ML-DFT-r2SCAN predicts that the a-SiO2/a-HfO2 heterostructure with a ternary oxide interlayer of 50 cation% Ca and 50 cation% Zr (remark: a learned potential made the glass; this method failed a lab check; the HfO2 is largely crystalline) has a Vt shift of -0.49 V. ML-DFT-HSE06 predicts that MgHf2N3 in No. 71 has a predicted electronic band gap of 0.0 eV. ML-DFT-HSE06 predicts that Cs2RbErF6 in No. 225 (remark: 4f levels left out) has a predicted electronic band gap of 8.3 eV. ML-r²SCAN+rVV10 predicts that Cu(111) bonded to Mo2C(111) (remark: this method failed a lab check) has a separation work of 3.1 J/m^2.